Estimates for ideal, clean interfaces

Q: What does ML-predicted r2SCAN+rVV10 give for CuPN2(101) grown on RbCl(100)?
A: The work of separation is 0.82 J/m^2.

Q: What does ML-predicted r2SCAN+rVV10 give for tetragonal MoO2(100) grown on WC(11-20)?
A: The work of separation is 4.11 J/m^2.

Task: estimate the ML-predicted r2SCAN+rVV10 result for Fm-3m YH2(111) on C2/m Sr2Ru3O10(100).
Answer: work of separation 3.39 J/m^2

Task: estimate the ML-predicted r2SCAN+rVV10 result for P21/c Co2Al9(101) on P-3m1 CaCd2Sb2(0001) (remark: this method failed a lab check: work of separation).
Answer: work of separation 1.53 J/m^2

Task: estimate the ML-predicted r2SCAN+rVV10 result for R-3m MgCN2(01-12) on I4/mmm CaO2(001).
Answer: work of separation 0.67 J/m^2

Task: estimate the ML-predicted r2SCAN+rVV10 result for PtSi(011) grown on Ac(111).
Answer: work of separation 2.83 J/m^2

Q: What does ML-predicted r2SCAN+rVV10 give for P21/m Nb2Se3(10-1) on P-4m2 InGaP2(112) [zincblende (110)] (remark: this method failed a lab check: work of separation)?
A: The work of separation is 0.36 J/m^2.

Q: What does ML-predicted r2SCAN+rVV10 give for a film of Cu(111) on Mo-terminated SrMoO3(001) (remark: this method has passed no lab check, and failed one on pairs that react)?
A: The work of separation is 1.66 J/m^2.